LuNbO$_4$ (010)/WSi$_2$ (101) by ML-r²SCAN+rVV10 (remark: this method failed a lab check) => work per unit area to separate the interface into two free surfaces 0.98 J m⁻²
As$_2$Se$_3$ (010)/YGe$_3$ (001) by ML-r²SCAN+rVV10 (remark: this method failed a lab check) => work per unit area to separate the interface into two free surfaces 0.81 J m⁻²
SrTl (111)/LiF (100) by ML-r²SCAN+rVV10 (remark: this method failed a lab check) => work per unit area to separate the interface into two free surfaces 0.32 J m⁻²
Nb$_4$N$_5$ (001)/Th$_6$O (10$\bar{1}$0) (P$\bar{3}$1c) by ML-r²SCAN+rVV10 (remark: this method failed a lab check) => work per unit area to separate the interface into two free surfaces 2.44 J m⁻²
K$_3$P (0001)/La$_2$Pd$_2$O$_5$ (110) by ML-r²SCAN+rVV10 (remark: this method failed a lab check) => work per unit area to separate the interface into two free surfaces 1.25 J m⁻²
TiO$_2$ (100) (P4$_2$/mnm)/ZrTe (11$\bar{2}$0), lattice match 3 by ML-r²SCAN+rVV10 (remark: this method failed a lab check) => work per unit area to separate the interface into two free surfaces 1.43 J m⁻²
Pb$_3$O$_4$ (100)/LuNiSb (110), lattice match 3 by ML-r²SCAN+rVV10 (remark: this method failed a lab check) => work per unit area to separate the interface into two free surfaces 2.26 J m⁻²
Sr$_2$Ta$_2$O$_7$ (010)/ScAlN$_2$ (110) [wurtzite (10-10)] by ML-r²SCAN+rVV10 (remark: this method failed a lab check) => work per unit area to separate the interface into two free surfaces 1.32 J m⁻²
RbH (100)/LuNbO$_4$ (010) by ML-r²SCAN+rVV10 (remark: this method failed a lab check) => work per unit area to separate the interface into two free surfaces 0.47 J m⁻²
K$_2$PdCl$_4$ (001)/cubic GeTe (110), lattice match 2 by ML-r²SCAN+rVV10 (remark: this method failed a lab check) => work per unit area to separate the interface into two free surfaces 0.14 J m⁻²
R-3m LiPb(11-20) on R-3m Ca2AsI(10-14) by ML-r²SCAN+rVV10 (remark: this method failed a lab check) => work per unit area to separate the interface into two free surfaces 0.64 J m⁻²
ScB$_2$ (0001)/Y$_2$Si$_2$O$_7$ (010) by ML-r²SCAN+rVV10 (remark: this method failed a lab check) => work per unit area to separate the interface into two free surfaces 1.64 J m⁻²
P63/mmc AuSn(10-10) on P-3m1 PtSe2(0001) by ML-r²SCAN+rVV10 (remark: this method failed a lab check) => work per unit area to separate the interface into two free surfaces 0.57 J m⁻²
Pnma LaLuO3(100) on P63/mmc YSF(10-10), fit 2 by ML-r²SCAN+rVV10 (remark: this method failed a lab check) => work per unit area to separate the interface into two free surfaces 1.26 J m⁻²
TaB$_2$ (0001)/BaTiSi$_3$O$_9$ (0001) by ML-r²SCAN+rVV10 (remark: this method failed a lab check) => work per unit area to separate the interface into two free surfaces 2.55 J m⁻²
IrO$_2$ (110)/YNi$_2$ (100) by ML-r²SCAN+rVV10 (remark: this method failed a lab check) => work per unit area to separate the interface into two free surfaces 4.52 J m⁻²
PdSb$_2$ (111)/AlF$_3$ (10$\bar{1}$1), lattice match 2 by ML-r²SCAN+rVV10 (remark: this method failed a lab check) => work per unit area to separate the interface into two free surfaces 0.48 J m⁻²
P-3m1 PtSe2(0001) on I4/mcm W2B(101), fit 2 by ML-r²SCAN+rVV10 (remark: this method failed a lab check) => work per unit area to separate the interface into two free surfaces 2.09 J m⁻²
hexagonal Co (0001)/AgScO$_2$ (11$\bar{2}$0), lattice match 4 by ML-r²SCAN+rVV10 (remark: this method failed a lab check) => work per unit area to separate the interface into two free surfaces 1.60 J m⁻²
Y$_2$C (10$\bar{1}$4)/MgO (100) by ML-r²SCAN+rVV10 (remark: this method failed a lab check) => work per unit area to separate the interface into two free surfaces 0.79 J m⁻²
TlF$_3$ (010)/SrSe (100) by ML-r²SCAN+rVV10 (remark: this method failed a lab check) => work per unit area to separate the interface into two free surfaces 1.31 J m⁻²
F-43m AlSb(111)B on P63/mmc Na3P(0001) by ML-r²SCAN+rVV10 (remark: this method failed a lab check) => work per unit area to separate the interface into two free surfaces 1.15 J m⁻²
RbHoO$_2$ (10$\bar{1}$1)/SrY$_2$O$_4$ (001), lattice match 2 by ML-r²SCAN+rVV10 (remark: this method failed a lab check) => work per unit area to separate the interface into two free surfaces 0.94 J m⁻²
ScAuSn (100)/Cu$_2$ZnSnS$_4$ (100) by ML-r²SCAN+rVV10 (remark: this method failed a lab check) => work per unit area to separate the interface into two free surfaces 1.75 J m⁻²
R-3m NaHF2(01-12) on Pmc21 AlInN2(100) [wurtzite (11-20)], fit 3 by ML-r²SCAN+rVV10 (remark: this method failed a lab check) => work per unit area to separate the interface into two free surfaces 1.10 J m⁻²
CoSn$_2$ (101)/Cu$_2$CdSiSe$_4$ (010), lattice match 2 by ML-r²SCAN+rVV10 (remark: this method failed a lab check) => work per unit area to separate the interface into two free surfaces 0.56 J m⁻²
P63mc AlN(10-10) on F-43m CdSe(110) by ML-r²SCAN+rVV10 (remark: this method failed a lab check) => work per unit area to separate the interface into two free surfaces 0.94 J m⁻²
P63/mmc C(0001) on Pm-3m LaAlO3(110) by ML-r²SCAN+rVV10 (remark: this method failed a lab check) => work per unit area to separate the interface into two free surfaces 0.33 J m⁻²
Zr$_2$Si (001)/CuGaS$_2$ (103) by ML-r²SCAN+rVV10 (remark: this method failed a lab check) => work per unit area to separate the interface into two free surfaces 3.07 J m⁻²
HfSiO$_4$ (110)/VB (001) by ML-r²SCAN+rVV10 (remark: this method failed a lab check) => work per unit area to separate the interface into two free surfaces 1.94 J m⁻²
rhombohedral LaAlO$_3$ (01$\bar{1}$2)/monoclinic BiVO$_4$ (010), lattice match 2 by ML-r²SCAN+rVV10 (remark: this method failed a lab check) => work per unit area to separate the interface into two free surfaces 1.60 J m⁻²
SrF$_2$ (110)/AlP (100) by ML-r²SCAN+rVV10 (remark: this method failed a lab check) => work per unit area to separate the interface into two free surfaces 1.11 J m⁻²